Surrogate-model predictions

| crystal | method | remark | work of separation [J/m²] |
|---|---|---|---|
| Ti2C(110)/ZnSnF6(01-12) interface | surrogate r2SCAN+rVV10 | this method failed a lab check: work of separation | 3.8 |
| Ba3In2O6(001)/CuGaS2(110) interface | surrogate r2SCAN+rVV10 | - | 0.5 |
| cubic La(100)/Al(111) interface | surrogate r2SCAN+rVV10 | - | 2.1 |
| NbIr(100)/Bi2Al4O9(010) interface | surrogate r2SCAN+rVV10 | this method failed a lab check: work of separation | 3 |
| PtIn2(111)/Ca2AsI(0001) interface | surrogate r2SCAN+rVV10 | this method failed a lab check: work of separation | 0.3 |
| Fd-3m YNi2(100) on Pm-3m K3AuO(110) | surrogate r2SCAN+rVV10 | this method failed a lab check: work of separation | 1.7 |
| NbGe2(10-10)/Pt2Si(101) interface | surrogate r2SCAN+rVV10 | - | 2.8 |
| Ba2Nb5O9(001)/cubic CdSe(110) interface | surrogate r2SCAN+rVV10 | this method failed a lab check: work of separation | 0.8 |
| Al(111) on InTaO4(−111) (wolframite structure) | surrogate r2SCAN+rVV10 | this method failed a lab check: a work of adhesion's change between two substrates | 1.4 |
| ThN(100)/BiOI(001) interface | surrogate r2SCAN+rVV10 | this method failed a lab check: work of separation | 1 |
| Hf2Ge(112)/CaI2(0001) interface | surrogate r2SCAN+rVV10 | this method failed a lab check: work of separation | 0.3 |
| Nb2C(011)/Zr(0001) interface | surrogate r2SCAN+rVV10 | - | 3.8 |
| Ti3Al(0001)/LaMg(110) interface | surrogate r2SCAN+rVV10 | - | 2.5 |
| Ti2O3(11-20)/hexagonal NbN(10-10) interface | surrogate r2SCAN+rVV10 | - | 2.5 |
| Cu(001) deposited on TiAl-terminated Ti3AlC(111) (antiperovskite structure) | surrogate r2SCAN+rVV10 | this method has passed no lab check, and failed one on pairs that react | 3.8 |
| La2Sn2O7(100)/CaZnF4(001) interface | surrogate r2SCAN+rVV10 | - | 1 |
| F-43m AlSb(100) on R3m RbIO3(11-20) | surrogate r2SCAN+rVV10 | - | 1.1 |
| R-3m Pt3Te4(0001) on P4/mmm TiAlN2(001) [rock salt (100)] | surrogate r2SCAN+rVV10 | - | 1.3 |
| Al(001) deposited on PtCoO2(01−12) (delafossite structure) | surrogate r2SCAN+rVV10 | this method has passed no lab check, and failed one on pairs that react | 3 |
| Mg(0001) deposited on Mo2N(001) (anti-anatase structure) | surrogate r2SCAN+rVV10 | this method has passed no lab check, and failed one on pairs that react | 2.4 |
| rhombohedral MoS2(0001)/Li3Sb(111) interface | surrogate r2SCAN+rVV10 | - | 0.5 |
| I4/mcm Ir3Si(110) on Cmcm ScGe(001) | surrogate r2SCAN+rVV10 | - | 4.6 |
| HfSe3(101)/Si(110) interface | surrogate r2SCAN+rVV10 | - | 1.1 |
| Cs(100)/cubic CdS(110) interface | surrogate r2SCAN+rVV10 | this method failed a lab check: work of separation | 1.1 |